| Crystal | Space group | Functional | Maximum polar-mode LO frequency ωLO [cm-1] |
|---|---|---|---|
| monoclinic Ni3(AsO4)2 | No. 14 | ML-r2SCAN+U and HSE06 | 893 |